Approximate values from a learned model for materials that may not exist (not simulated directly).

Within ML-HSE06 with spin–orbit coupling, the In0.5Al0.3125Ga0.1875As/ZnS0.0625Se0.9375 interface, coherently strained to (001)-oriented InP (remark: this method failed a lab check) is found to have a valence-band offset (first layer minus the second layer) of 0.57 eV. Within ML-HSE06 with spin–orbit coupling, the Si0.875Sn0.125/Al0.3125Ga0.6875As interface, coherently strained to (110)-oriented Al0.75Ga0.25As (remark: this method failed a lab check) is found to have a valence-band offset (first layer minus the second layer) of 0.31 eV. Within ML-HSE06 with spin–orbit coupling, the In0.1875Ga0.8125As0.4375P0.5625/Hg0.375Zn0.4375Cd0.1875S interface, coherently strained to (001)-oriented InP (remark: this method failed a lab check) is found to have a valence-band offset (first layer minus the second layer) of 0.83 eV. Within ML-HSE06 with spin–orbit coupling, the In0.375Ga0.625As/In0.5Al0.25Ga0.25As interface, coherently strained to (001)-oriented GaAs (remark: this method failed a lab check) is found to have a valence-band offset (first layer minus the second layer) of 0.12 eV. Within ML-HSE06 with spin–orbit coupling, the In0.6875Ga0.3125As0.5625P0.4375/In0.1875Al0.8125As interface, coherently strained to (001)-oriented InP (remark: this method failed a lab check) is found to have a valence-band offset (first layer minus the second layer) of 0.17 eV. Within ML-HSE06 with spin–orbit coupling, the Zn0.25Mg0.75S0.4375Te0.5625/MgS interface, coherently strained to (001)-oriented ZnTe (remark: this method failed a lab check) is found to have a valence-band offset (first layer minus the second layer) of 1.41 eV. the In0.9375Ga0.0625As0.9375Sb0.0625/In0.25Al0.4375Ga0.3125Sb interface, coherently strained to (001)-oriented InAs was studied in ML-HSE06 with spin–orbit coupling (remark: this method failed a lab check), where its valence-band offset (first layer minus the second layer) equals -0.46 eV. Within ML-HSE06 with spin–orbit coupling, the In0.6875Ga0.3125As/In0.0625Ga0.9375Sb interface, coherently strained to (001)-oriented GaAs (remark: this method failed a lab check) is found to have a valence-band offset (first layer minus the second layer) of -0.91 eV. the Hg0.0625Zn0.9375Se0.1875Te0.8125/Zn0.0625Cd0.9375Se interface, coherently strained to (001)-oriented Si0.5Ge0.5 was studied in ML-HSE06 with spin–orbit coupling (remark: this method failed a lab check), where its valence-band offset (first layer minus the second layer) equals 0.90 eV. Within ML-HSE06 with spin–orbit coupling, the In0.375Ga0.625As/AlAs0.6875P0.3125 interface, coherently strained to (001)-oriented GaAs (remark: this method failed a lab check) is found to have a valence-band offset (first layer minus the second layer) of 0.83 eV. the Si0.75Ge0.25/In0.0625Ga0.9375As interface, coherently strained to (110)-oriented Ge was studied in ML-HSE06 with spin–orbit coupling (remark: this method failed a lab check), where its valence-band offset (first layer minus the second layer) equals 0.07 eV. Within ML-HSE06 with spin–orbit coupling, the GaP0.4375Sb0.5625/In0.5625Al0.4375As0.9375P0.0625 interface, coherently strained to (110)-oriented InP (remark: this method failed a lab check) is found to have a valence-band offset (first layer minus the second layer) of 0.60 eV. Within ML-HSE06 with spin–orbit coupling, the AlSb/In0.3125Al0.6875As interface, coherently strained to (001)-oriented GaSb (remark: this method failed a lab check) is found to have a valence-band offset (first layer minus the second layer) of 0.32 eV. Within ML-HSE06 with spin–orbit coupling, In0.125Ga0.875As0.8125P0.1875/Ge0.9375Sn0.0625 on GaAs(110) (remark: this method failed a lab check) is found to have a valence-band offset (first layer minus the second layer) of -0.76 eV. the MgS0.75Se0.125Te0.125/In0.5625Al0.4375As interface, coherently strained to (001)-oriented Al0.625Ga0.375As was studied in ML-HSE06 with spin–orbit coupling (remark: this method failed a lab check), where its valence-band offset (first layer minus the second layer) equals -1.47 eV. Within ML-HSE06 with spin–orbit coupling, the Al0.4375Ga0.5625As0.5625P0.4375/Al0.25Ga0.75As0.375P0.625 interface, coherently strained to (110)-oriented GaAs (remark: this method failed a lab check) is found to have a valence-band offset (first layer minus the second layer) of -0.06 eV.